Estimated by a model fitted to DFT

We ran ML-predicted r2SCAN+rVV10 on a film of V₃B₄(001) (Immm) on Li₃P(0001) (P6₃/mmc) (remark: this method failed a lab check: work of separation) and found that its interfacial work of separation is 1.64 J m-2. We ran ML-predicted r2SCAN+rVV10 on Fd-3m ZnCr2O4(111) on Pmc21 ScAlN2(100) [wurtzite (11-20)] and found that its interfacial work of separation is 2.23 J m-2. When a film of YSi(111) (Cmcm) on Sr(0001) (P6₃/mmc) is calculated with ML-predicted r2SCAN+rVV10, the interfacial work of separation is 1.24 J m-2. We ran ML-predicted r2SCAN+rVV10 on a film of Pt(111) (Fm-3m) on NbSb₂(10-1) (C2/m) and found that its interfacial work of separation is 2.39 J m-2. When I41md NbP(001) on Cmcm CaTi2O4(001) is calculated with ML-predicted r2SCAN+rVV10, the interfacial work of separation is 2.54 J m-2. When a film of MnPt(001) (P4/mmm) on Zr₅Si₃(10-10) (P6₃/mcm) is calculated with ML-predicted r2SCAN+rVV10, the interfacial work of separation is 3.6 J m-2. When a film of Zn₂SnO₄(001) (Imma) [spinel (100)] on Ba₂PdF₆(100) (Cmce) is calculated with ML-predicted r2SCAN+rVV10, the interfacial work of separation is 1.31 J m-2. We ran ML-predicted r2SCAN+rVV10 on a film of LiRhO₂(10-14) (R-3m) on LiI(100) (Fm-3m) and found that its interfacial work of separation is 0.69 J m-2. When P4/mmm FePt(101) on I4/mcm Ta2B(101) is calculated with ML-predicted r2SCAN+rVV10, the interfacial work of separation is 4.15 J m-2. We ran ML-predicted r2SCAN+rVV10 on a film of Rb₂ZnCl₄(010) (Pnma) on RbTbS₂(10-14) (R-3m) and found that its interfacial work of separation is 0.34 J m-2. We ran ML-predicted r2SCAN+rVV10 on C2/m TaAs2(20-1) on Fm-3m TiC(100) and found that its interfacial work of separation is 1.37 J m-2. We ran ML-predicted r2SCAN+rVV10 on a film of Ti₆Ge₅(011) (Ibam) on MgCl₂(0001) (P-3m1) (remark: this method failed a lab check: work of separation) and found that its interfacial work of separation is 0.22 J m-2. When a film of BaAgSb(0001) (P6₃/mmc) on SnS₂(0001) (P-3m1) is calculated with ML-predicted r2SCAN+rVV10, the interfacial work of separation is 0.71 J m-2. We ran ML-predicted r2SCAN+rVV10 on P4/nmm PbClF(001) on Fm-3m NaI(100) and found that its interfacial work of separation is 0.2 J m-2. We ran ML-predicted r2SCAN+rVV10 on Fm-3m Pt(110) on R-3m B13C2(0001) and found that its interfacial work of separation is 4.54 J m-2. We ran ML-predicted r2SCAN+rVV10 on a film of CuRhO₂(01-12) (R-3m) on InF₃(10-14) (R-3c) and found that its interfacial work of separation is 1.3 J m-2. We ran ML-predicted r2SCAN+rVV10 on a film of LaRu₂(111) (Fd-3m) on PdSb₂(111) (Pa-3) and found that its interfacial work of separation is 2.75 J m-2. When a film of LiZn(110) (Fd-3m) on TaB(010) (Cmcm) is calculated with ML-predicted r2SCAN+rVV10, the interfacial work of separation is 3.11 J m-2. When a film of Hf(10-11) (P6₃/mmc) on HgF₂(100) (Fm-3m) is calculated with ML-predicted r2SCAN+rVV10 (remark: this method failed a lab check: work of separation), the interfacial work of separation is 5.77 J m-2. When a film of Nb₅Se₄(100) (I4/m) on ScPt₃(110) (Pm-3m) is calculated with ML-predicted r2SCAN+rVV10, the interfacial work of separation is 1.81 J m-2. When P6/mmm HfB2(10-11) on Pm-3m YbIn(110) is calculated with ML-predicted r2SCAN+rVV10, the interfacial work of separation is 2.47 J m-2. When P-6m2 ZrTe(10-11) on P-4m2 AlInAs2(100) [zincblende (110)] is calculated with ML-predicted r2SCAN+rVV10 (remark: this method failed a lab check: work of separation), the interfacial work of separation is 1.57 J m-2. We ran ML-predicted r2SCAN+rVV10 on a film of SrF₂(110) (Fm-3m) on K₂S(110) (Fm-3m) and found that its interfacial work of separation is 0.48 J m-2. When P63/mmc Hf3Al3C5(0001) on Fddd Ag2SO4(001) is calculated with ML-predicted r2SCAN+rVV10 (remark: this method failed a lab check: work of separation), the interfacial work of separation is 2.64 J m-2. When Tl(0001) on Ti-terminated 312 MAX-structured Ti₃SiC₂(0001) is calculated with ML-predicted r2SCAN+rVV10 (remark: this method has passed no lab check, and failed one on pairs that react), the interfacial work of separation is 2.36 J m-2. When a film of W(100) (Im-3m) on Mo₂GaC(10-10) (P6₃/mmc) is calculated with ML-predicted r2SCAN+rVV10, the interfacial work of separation is 4.23 J m-2. We ran ML-predicted r2SCAN+rVV10 on a film of NiSb(0001) (P6₃/mmc) on Bi₄O₇(100) (P-1) (remark: this method failed a lab check: work of separation) and found that its interfacial work of separation is 1.93 J m-2. We ran ML-predicted r2SCAN+rVV10 on a film of Ta₂B(101) (I4/mcm) on CsPbF₃(110) (Pm-3m) (remark: this method failed a lab check: work of separation) and found that its interfacial work of separation is 2.01 J m-2. We ran ML-predicted r2SCAN+rVV10 on a film of Hf(0001) (P6₃/mmc) on ZnSnF₆(01-12) (R-3) (remark: this method failed a lab check: work of separation) and found that its interfacial work of separation is 4.02 J m-2. When a film of ScS(100) (Fm-3m) on AgYTe₂(100) (P-42₁m) is calculated with ML-predicted r2SCAN+rVV10 (remark: this method failed a lab check: work of separation), the interfacial work of separation is 0.4 J m-2. When I41/amd YSi2(001) on Pnma LaScO3(001) is calculated with ML-predicted r2SCAN+rVV10 (remark: this method failed a lab check: work of separation), the interfacial work of separation is 1.29 J m-2. We ran ML-predicted r2SCAN+rVV10 on Pm-3m ThTe(111) on P63/mmc Cr2AlC(0001) and found that its interfacial work of separation is 2.88 J m-2.